Estimated by a model fitted to DFT

According to ML-HSE06, a Re_Be substitution beside substitutional calcium on the beryllium sublattice in wurtzite BeO (P63mc) (remark: shallow levels aren't counted) has a location of ε(0/-1) above the valence band edge of 7.2 eV.
According to estimated HSE06, a K atom at an interstitial site next to interstitial Li in Hf0.5Zr0.5O2 in hafnia's polar orthorhombic form, with Hf and Zr in alternate (001) planes (remark: shallow levels aren't counted) has a +2/0 thermodynamic level (from VBM) of 4.98 eV.
According to ML-HSE06, the Mn_Hf substitutional defect in the first coordination shell of substitutional Mg on the Hf site in monoclinic HfO2 (P21/c) (remark: shallow levels aren't counted) has a position of the -3/-4 level above the VBM of 3.43 eV.
According to ML-HSE06, a nearest-neighbor pair of substitutional Cl on the N sublattice and a C atom occupying a Ga site in wurtzite GaN (remark: shallow levels aren't counted) has a thermodynamic +1/0 level above the valence band of 3.06 eV.
According to surrogate HSE06, a complex of a Cd_Ga substitution and a V_In vacancy in crystalline InGaZnO4, with Ga and Zn ordered in rows (remark: shallow levels aren't counted) has a transition level above valence band (0/-1) of 1.2 eV.
According to surrogate HSE06, a nearest-neighbor pair of an extra, interstitial H atom and substitutional Sc on the Al sublattice in α-Al2O3 (remark: shallow levels aren't counted) has a transition level above valence band (+1/-1) of 5.21 eV.
According to ML-estimated DFT-HSE06, vanadium at an interstitial site neighboring H at an interstitial site in baddeleyite (ZrO₂) (remark: shallow levels aren't counted) has a transition level above valence band (+4/+3) of 2.2 eV.
According to ML-HSE06, F on the O sublattice and an interstitial Fe atom side by side in α-quartz SiO2 (remark: shallow levels aren't counted) has a ε(+2/+1) referenced to the valence band edge of 2.16 eV.
According to ML-HSE06, Ti on the Mg sublattice with the Re-on-Mg substitution as its nearest neighbour in rock-salt MgO (remark: shallow levels aren't counted) has a ε(+3/+2) above the valence band maximum of 3.05 eV.
According to ML-estimated HSE06, a nearest-neighbor pair of a Cr atom at an interstitial site and an As vacancy in cubic GaAs (remark: shallow levels aren't counted) has a transition level above valence band (+2/+1) of 0.09 eV.
According to ML-predicted HSE06, Be on the In sublattice directly beside Sn on the In sublattice in bixbyite In2O3 (remark: shallow levels aren't counted) has a transition level above valence band (+1/0) of 0.86 eV.
According to ML-HSE06, Cl substituting for C directly beside substitutional O on the C site in 4H-SiC (remark: shallow levels aren't counted) has a E(+3/+2) − E_VBM of 1.92 eV.
At the ML-HSE06 level, a nearest-neighbor pair of interstitial Cu and Ge substituting for La in hexagonal La2O3 (remark: shallow levels aren't counted) shows a E(0/-2) − E_VBM of 4.23 eV.
According to estimated HSE06, the Al_Si-Sn_Si complex in beta-Si3N4 (P63/m) (remark: shallow levels aren't counted) has a thermodynamic charge transition level (-1/-3) from the valence band of 4.64 eV.
According to ML-estimated HSE06, vanadium at an interstitial site adjacent to a C-on-O substitution in monoclinic Ga₂O₃ (remark: shallow levels aren't counted) has a transition level above valence band (+6/+5) of 1.5 eV.
According to surrogate HSE06, the Al_N-V_N complex in wurtzite AlN (P63mc) (remark: shallow levels aren't counted) has a 0/-1 thermodynamic level (from VBM) of 3.99 eV.